Neural-network predictions

Calculations on the AuCl bilayer with ML-r2SCAN+rVV10 (remark: this method failed a lab check) yield an interlayer separation energy of 0.26 J/m2.
Calculations on V8Y7PrO32(130) in Immm with ML-r²SCAN (remark: 4f levels left out) yield an ionization potential of 7.1 eV.
Calculations on a Pm-for-Ca substitution (PmCa) in CaAsF7 in P-1 (optimal growth conditions for forming the defect) with ML-r2SCAN with HSE06 band edges (remark: further charges may be stable) yield a defect formation energy with E_F halfway between the VBM and CBM of 0.1 eV.
With ML-r²SCAN, we obtain for the ZrSi/β-Ga2O3(100) contact an energy per unit interface area of -1.9 J/m2.
With ML-r2SCAN, from the Fermi surface, we obtain for Ba7MnAl14Ir3 in P1 a mean intraband plasma frequency of 1.6 eV.
With ML-r2SCAN+rVV10, we obtain for the ReO3Cl bilayer (remark: this method failed a lab check) an interlayer separation energy of 0.22 J/m2.
Calculations on monolayer HfS2 on Cd(0001) with ML-r2SCAN+rVV10 with HSE06 band edges (remark: this method failed a lab check) yield a Schottky barrier Φ_n of 0.2 eV.
With ML-r²SCAN, we obtain for CdNaSbO3 in C2/c a static ε_r of 9.
Calculations on WCaSiO5 in C2/c with ML-r²SCAN yield a high-frequency dielectric constant ε_∞ (r2SCAN) of 5.9.
With ML-r²SCAN, we obtain for Y6N5 in C2/m an intrinsic resistivity at 300 K of 26 μΩ·cm.
With ML-r²SCAN, we obtain for a dilute solid solution of silicon in face-centered cubic Ag a solution energy referenced to the solute's elemental chemical potential of 0.9 eV.
Calculations on the Hg0.5Zn0.5S0.3125Te0.6875/MgSTe (Te fraction 0.5) heterojunction on CdS0.75Te0.25(001) with ML-HSE06 + SOC (remark: this method failed a lab check) yield a VBM of Hg0.5Zn0.5S0.3125Te0.6875 relative to MgS0.5Te0.5 of 0.8 eV.